Estimated by a model fitted to DFT

β-Ga2O3, Mg_Ga-Mn_i pair | ML-estimated HSE06 | neutral complex dissociation energy: 3.45 eV
4H-SiC [P63mc], complex of substitutional Br on the Si sublattice and the C vacancy | estimated HSE06 | binding energy when E_F lies at the conduction band's bottom: 3.13 eV
rutile (TiO2), vacancy of O next to interstitial Na | ML-estimated HSE06 | binding energy with the Fermi level at the host's own trapped hole's level: 0.07 eV
monoclinic HfO2, extra, interstitial oxygen atom beside indium substituting for hafnium | estimated HSE06 | binding energy of the pair in charge state -1: 0.18 eV
In0.5Ga0.5As, with In and Ga in alternate (001) planes (the real alloy is mostly random), first-neighbour pair formed by a single Ga vacancy and one Mo atom in place of a host In atom | surrogate HSE06 (remark: shallow levels aren't counted) | 0/-1 level relative to the VBM: 0.12 eV
Au, interstitial He atoms, fcc | estimated r2SCAN | long-range migration barrier: 0.18 eV
rutile GeO2, complex of an As atom occupying a Ge site and an I atom occupying an O site | ML-predicted HSE06 | binding energy for As_Ge(+1) + I_O(+2) → As_Ge–I_O(+3): -0.75 eV
bulk 2H-WSe2, As on interstitial sites [+1] | ML-r2SCAN | migration enthalpy: 0.97 eV
sinoite (Si2N2O), As atom occupying an O site next to a Ni atom at an interstitial site | ML-HSE06 | pair binding energy (As_O(0) + Ni_i(+1) → As_O–Ni_i(+1)): 1.12 eV
NiSi2, B_Ni bound to a nearest-neighbour Ni vacancy, fluorite-type | ML-estimated r2SCAN | activation energy for migration: 2.52 eV
zinc-blende InP, Cu_int in charge state +2 | surrogate r2SCAN | migration barrier: 0.69 eV
Si3N4 [P63/m], interstitially diffusing P [0], β-phase | estimated r2SCAN | activation energy for migration: 0.62 eV
bixbyite In2O3 [Ia-3], vacancy of In next to interstitial vanadium (V, which isn't a vacancy) | surrogate HSE06 (remark: shallow levels aren't counted) | charge-state transition level (+/2+) referenced to the VBM: 0.84 eV
HfZrO4 [Pc], La_Zr-Cr_i pair, an ordered alloy | ML-predicted HSE06 | binding energy for all-neutral constituents: 3.5 eV
2H-AlN, complex of Nb substituting for Al and Ta replacing an Al atom | ML-predicted HSE06 | fixed-charge binding energy for Nb_Al(-1) + Ta_Al(-1) → Nb_Al–Ta_Al(-2): 1.57 eV
wurtzite GaN, nearest-neighbor pair of a F atom at an interstitial site and substitutional As on the Ga sublattice | ML-predicted HSE06 | pair binding energy at total charge -1: 0.51 eV
TaC, diffusing F interstitials, rock-salt | estimated r2SCAN | migration barrier: 1.28 eV
bulk 2H-MoS2, nearest-neighbor pair of hafnium on the molybdenum site and fluorine at a sulfur site | ML-HSE06 (remark: shallow levels aren't counted) | CBM-referenced depth of ε(-1/-2): 0.05 eV
diamond-cubic Ge, B on Ge's site next to Zn on Ge's site | ML-HSE06 | neutral-state association energy: -0.6 eV
monoclinic ZrO2, Si_O-Sr_Zr pair | ML-HSE06 | charge-conserving binding energy for Si_O(+1) + Sr_Zr(-2) → Si_O–Sr_Zr(-1): 1.17 eV
α-quartz SiO2, F_O substitutional defect adjacent to a single Ca atom replacing Si | ML-estimated HSE06 (remark: shallow levels aren't counted) | transition level above valence band (+1/0): 1.38 eV
wurtzite BeO, Mg replacing a Be atom next to Y in place of one Be atom | surrogate HSE06 (remark: shallow levels aren't counted) | transition level below conduction band (+2/+1): 9.41 eV
C [Fd-3m], first-neighbour pair formed by one F atom in place of a host C atom and one Cr atom in an interstitial position | ML-predicted HSE06 | binding energy with pair and constituents neutral: 6.8 eV
corundum (Al2O3), interstitial vanadium atom adjacent to Cl at the O position | ML-estimated HSE06 hybrid DFT (remark: shallow levels aren't counted) | transition level below conduction band (+4/+3): 6.15 eV
ZnSe, interstitial Co atom in the 0 charge state, zinc-blende | ML-predicted r2SCAN | hopping barrier for long-range diffusion: 0.27 eV
zinc-blende ZnS [F-43m], Ag on Zn's site next to K on Zn's site | estimated HSE06 (remark: shallow levels aren't counted) | ε(+1/0) − E_V: 0.13 eV
silicon, interstitial Li and the Cu_i defect on neighbouring sites | ML-predicted HSE06 (remark: shallow levels aren't counted) | energy of the +1/0 transition above the valence band top: 0.93 eV
c-BN, Ta on the B sublattice paired with the La_B substitutional defect at nearest-neighbour distance | estimated HSE06 | binding energy (positive if they attract) (between neutral defects): 0.8 eV
periclase (MgO), 1NN complex of an extra F atom between lattice sites with the Cl interstitial | ML-HSE06 | binding energy with the Fermi level at the valence band's top: 0.52 eV
Cu2O, Ru interstitial with charge +2, cuprite | surrogate r2SCAN | activation energy for migration: 0.96 eV
tetragonal SrTiO3, extra Li atom between lattice sites as a nearest neighbour of the Ti vacancy | surrogate HSE06 (remark: shallow levels aren't counted) | transition level above valence band (+1/-3): 1.17 eV
A-La2O3, nearest-neighbor pair of a C_O substitution and aluminum on the lanthanum site | surrogate HSE06 (remark: shallow levels aren't counted) | ε(0/-1) above the valence band maximum: 3.37 eV